Approximate values from a learned model for materials that may not exist (not simulated directly):

ML-r²SCAN+rVV10 predicts that a CuAlS2 (101) [I-42d]/Cu (110) [Fm-3m] stack, lattice match 3 (remark: this method failed a lab check) has a work of interfacial separation of 1.54 J/m^2.

an ML model of the study of a defect (r²SCAN+rVV10, against HSE06's band edges, with one trapped carrier's self-interaction removed) gives a Co_Mg center in magnesium telluride in P6_3/mmc (remark: further charges may be stable) a defect formation energy for a midgap Fermi level, minimized over the allowed atomic chemical potentials of 0.85 eV.

ML-DFT-r2SCAN gives MnCr2Ti in F-43m a modulus of rigidity (G) of 74 GPa.

ML-DFT-HSE06 gives Bi3Au2Ti5Sb2 in I4/mmm a predicted energy gap of 0.00 eV.